formula & space group & theory & spin-splitting parameter α of the conduction band [eV Å] \\
\hline
ZrScVMoO$_9$ & P2$_1$/c & ML-r2SCAN + SOC & 0.0000 \\
C$_6$H$_5$N$_3$O & P2$_1$/c & ML-r2SCAN + SOC & 0.0000 \\
Co$_3$H$_{34}$C$_{20}$Se$_2$N$_2$O$_3$ & P2$_1$/c & ML-r2SCAN + SOC & 0.0000 \\
(NH4)2TiAs4O13 & P-1 & ML-r2SCAN + SOC & 0.0000 \\
scandium sulfate & R-3c & ML-r2SCAN + SOC & 0.0000 \\
strontium pyrovanadate & C2/m & ML-r2SCAN + SOC & 0.0000 \\
Ba5O4(OH)2 & P-3m1 & ML-r2SCAN + SOC & 0.0000 \\
KYGeF6 & P-31c & ML-r2SCAN + SOC & 0.0000 \\
CsSnPS$_4$ & P2$_1$/m & ML-r2SCAN + SOC & 0.0000 \\
Ag3TeO3I & R3m & ML-r2SCAN + SOC & 0.2181 \\
C$_{20}$H$_{11}$SN$_2$O$_3$ & P-1 & ML-r2SCAN + SOC & 0.0000 \\
RbTaO3 & P4mm & ML-r2SCAN + SOC & 0.1079 \\
Ag2PoSe2S & Cc & ML-r2SCAN + SOC & 1.1970 \\
C4H6AgN3O3Se & P21/m & ML-r2SCAN + SOC & 0.0000 \\
BaLaAgTeSe$_2$ & Cmcm & ML-r2SCAN + SOC & 0.0000 \\
K$_3$RbSr$_2$Cd$_2$Br$_{12}$ & P-1 & ML-r2SCAN + SOC & 0.0000 \\